Surrogate-model predictions

ferroelectric orthorhombic HfO2, Br on O's site next to F on O's site
functional: ML-predicted HSE06
remark: shallow levels aren't counted
transition level above valence band (+4/+2): 0.54 eV

alpha-Al2O3, 1NN complex of Ca on the Al sublattice with B substituting for Al
functional: surrogate HSE06
binding energy (positive if they attract) (between neutral defects): 1.07 eV

4H-SiC, defect pair of an As atom occupying a Si lattice site and interstitial vanadium
functional: surrogate hybrid DFT (HSE06)
E_b (positive if bound) for (As_Si–vanadiumᵢ)³⁺ from As_Si⁺ + vanadiumᵢ²⁺: -0.91 eV

diamond cubic Si in Fd-3m, vacancy left by a missing Si atom paired with interstitial C at nearest-neighbour distance
functional: ML-HSE06
binding energy (positive if they attract) (between neutral defects): 3.23 eV

Ga2O3 in C2/m, Pt on interstitial sites carrying total charge +1, β-phase
functional: ML-predicted r2SCAN
kinetic barrier to long-range diffusion: 0.54 eV